Mn0.25Mg0.75H6C2O7 (room temperature) — ML-estimated band gap: 2.8 eV
BN0.99S0.01 (room temperature) — ML-estimated band gap: 6.3 eV
magnesium nickel arsenide (Mg4Ni7As6) (room temperature) — ML-estimated Debye θ: 350 kelvin
InO6SbSr0.26Ba1.74 (room temperature) — ML-estimated band gap: 3.3 eV
Ti0.822Nb0.272Al0.8154B0.0906 (P4/mmm) (room temperature) — ML-estimated lattice constant c: 7.33 Å
O3Rb11 (room temperature) — ML-estimated polycrystalline bulk modulus: 3.7 GPa
K2Cd(SO3)2 (R-3m) (room temperature) — ML-estimated band gap: 6.2 eV
Cs2Te3Zr (room temperature) — ML-estimated volume per atom: 45 Å³